{"formula": "SnSeS", "sg": "#156", "xc": "ML-r2SCAN+rVV10", "lattice vibrational free energy at 298 K [meV per atom]": -23}
{"formula": "CeTiC2", "sg": "#166", "xc": "ML-r2SCAN+rVV10", "Young's modulus [GPa]": 266}
{"formula": "Rb2UNp2S6", "sg": "#12", "xc": "ML-r2SCAN + spin-orbit coupling", "band gap Eg including spin-orbit coupling (r2SCAN) [eV]": 0.5}
{"formula": "Zr8Sb2Mo5As3C3N4", "sg": "#164", "xc": "ML-DFT-r2SCAN", "localised surface plasmon Q factor (−ε1/ε2) for 633 nm light": 0.0}